Estimates for ideal, clean interfaces

| Compound | Functional | Remark | Result |
|---|---|---|---|
| AlB2-type YbSi2 (10-11)/cubic YMg (100) stack | ML-estimated r2SCAN+rVV10 | - | work of separation (WoS) 2.4 J/m2 |
| ScB2 (10−11) covered by Ga (010) | ML-estimated r2SCAN+rVV10 | this method has passed no lab check, and failed one on pairs that react | interfacial cleavage energy 2.3 J/m2 |
| orthorhombic CuTe (001)/α-Pt2Si (101) stack | ML-estimated r2SCAN+rVV10 | - | work of separation (WoS) 0.9 J/m2 |
| cubic SrTiO3 (100)/rock-salt TmN (100) stack | ML-estimated r2SCAN+rVV10 | - | work of separation (WoS) 1.3 J/m2 |